formula & symmetry & case & functional & remark & result \\
\hline
ZrO$_2$/crystalline W interface & - & - & ML-DFT-r2SCAN & a learned potential made the glass & unrelaxed W$_{sep}$ 3.06 J m-2 \\
BaScTaO$_5$ & Pna2$_1$, orthorhombic & manganese atom occupying a scandium lattice site & ML-r²SCAN with HSE06 band edges & further charges may be stable & (0/-1) defect level above the top of the valence band 2.90 eV \\
Si0.375Ge0.5Sn0.125/ZnS0.875Te0.125 on Zn0.875Cd0.125S(001) & - & - & ML-HSE06 + SOC & this method failed a lab check & CBM of the second layer relative to the first layer 0.42 eV \\
AlP & F$\bar{4}$3m, cubic & selenium atom occupying a phosphorus lattice site & ML-DD-RSH-CAM & further charges may be stable & (0/-1) defect level above the top of the valence band 2.82 eV \\
Na6Ni2Zn & Immm & - & ML-DFT-r2SCAN & - & formation energy per atom 0.17 eV/atom \\
film of Pd(111) on HfN(110) & - & - & ML-r²SCAN+rVV10 & this method failed a lab check & interface separation energy 4.25 J m-2 \\
cubic Pt(111) on a cubic BeSe(110) substrate & - & - & ML-r²SCAN+rVV10 & this method failed a lab check & work of separation per unit area 1.48 J m-2 \\
PdHf$_2$O$_6$ & P2$_1$/c, monoclinic & - & ML-DFT-HSE06 & - & predicted energy band gap 2.84 eV \\
Si & Fd$\bar{3}$m, cubic & aluminum at a substitutional site & ML-r²SCAN with HSE06 band edges & further charges may be stable & (+1/0) defect level above the top of the valence band 0.01 eV \\
Y$_4$Ti$_3$SnO$_{14}$ & R$\bar{3}$m, rhombohedral & - & ML-DFT-r2SCAN & - & m$_e$* 1.96 m₀ \\
junction between β-Al$_{0.75}$Ga$_{1.25}$O$_3$ and β-Al$_{0.25}$In$_{0.5}$Ga$_{1.25}$O$_3$, coherently strained to (010)-oriented β-Al$_{0.5}$Ga$_{1.5}$O$_3$ & - & - & an ML model of a dielectric-dependent hybrid + SOC & this method failed a lab check & CBM of the second layer relative to the first layer -1.16 eV \\
Hf$_2$N(210) & P4$_2$/mnm, tetragonal & - & ML-DFT-r2SCAN & - & work function Φ 3.57 eV \\
(001)-oriented NaSc2Tl surface & Pmma & - & ML-DFT-r2SCAN & - & γ$_{surf}$ 0.30 J m-2 \\
ScTiN$_2$(101) & P4/nmm, tetragonal & - & ML-DFT-r2SCAN & - & γ$_{surf}$ 2.03 J m-2 \\
cubic LaP(100)/rhombohedral B(11$\bar{2}$0) heterojunction, lattice match 2 & - & - & ML-r²SCAN+rVV10 with HSE06 band edges & - & VBM of the film relative to the substrate -0.40 eV \\
Rb$_3$RhF$_6$ & Fm$\bar{3}$m, cubic & - & ML-r²SCAN+rVV10 & - & modulus of rigidity 12.9 GPa \\
melt-quenched amorphous Al$_{35.58}$Mg$_{4.5}$Y$_{0.82}$O$_{59.1}$ & - & - & ML-r²SCAN+rVV10 & a learned potential made the glass & energy of formation from the elements -3.22 eV/atom \\
NdVO$_3$ & Pnma, orthorhombic & - & ML-r²SCAN+rVV10 & - & formation energy per atom -3.31 eV/atom \\
C$_{14}$H$_{16}$NiO$_2$P$_2$S$_4$ & P$\bar{1}$, triclinic & - & ML-r²SCAN+rVV10 & - & hole effective mass m$_h$* 12.3 m₀ \\
melt-quenched amorphous Hf$_{20.2}$Al$_{14.1}$Si$_{3.8}$O$_{47.7}$N$_{14.2}$ & - & - & ML-r²SCAN with HSE06's shift & a learned potential made the glass; this method failed a lab check & predicted optical band gap (Tauc) 4.23 eV \\
melt-quenched amorphous Ti$_{37.3}$O$_{38.9}$N$_{23.8}$ & - & - & ML-DFT-r2SCAN & a learned potential made the glass & low-frequency dielectric constant 36.4 \\
Pb$_4$SnTi$_3$O$_{12}$ & I4mm, tetragonal & lead vacancy diffusion, ion charge: 2, path: the easiest & ML-r²SCAN on a learned potential's paths & - & E$_{mig}$ 2.86 eV \\
melt-quenched amorphous Y$_{19.9}$In$_{16.8}$Ta$_{2.3}$O$_{60.9}$ & - & - & ML-r²SCAN+rVV10 & a learned potential made the glass & energy of formation from the elements -2.92 eV/atom \\
amorphous SiO$_2$/HfO$_2$ with a mixed-oxide dipole layer (50% Sn, 50% Te) & - & - & ML-DFT-r2SCAN & a learned potential made the glass; this method failed a lab check; the HfO2 is largely crystalline & ΔV$_T$ -0.415 V \\
BeAl$_2$H$_5$ & I4mm, tetragonal & - & ML-DFT-r2SCAN & - & hole effective mass m$_h$* 0.77 m₀ \\
K$_3$ReO$_4$ & I$\bar{4}$2m, tetragonal & - & ML-DFT-HSE06 & without LO-TO splitting & highest phonon wavenumber at q = 0 (without LO–TO splitting) 864 cm-1 \\
amorphous Fe67Ti13B16W4 & - & - & ML-DFT-r2SCAN & a learned potential made the glass; the modulus is about 15% above a fully relaxed glass's & Young modulus 157 GPa \\
LiMg$_3$Pd$_8$Sn$_4$(100) & Pm$\bar{3}$m, cubic & - & ML-DFT-r2SCAN & - & work function Φ 4.26 eV \\
Ru$_2$B$_3$/GaAs(001) metal-semiconductor junction & - & - & ML-DFT-r2SCAN & - & interfacial energy σ 1.44 J m-2 \\
cubic TaC(100) contact to cubic CdF$_2$(110), lattice match 3 & - & - & ML-r²SCAN+rVV10 with HSE06 band edges & this method failed a lab check & barrier height Φ$_{Bn}$ 0.11 eV \\
Ra$_7$Si$_8$Ag$_{14}$Rh$_2$Se$_{33}$ & P$\bar{1}$, triclinic & - & ML-r²SCAN and r²SCAN+rVV10 & - & low-frequency dielectric constant 13.0 \\
Ra$_3$Se$_2$O$_9$ & P6$_3$/mmc, hexagonal & neutral oxygen vacancy, μ_O at the O-rich limit & ML-DFT-r2SCAN & - & formation energy 1.39 eV \\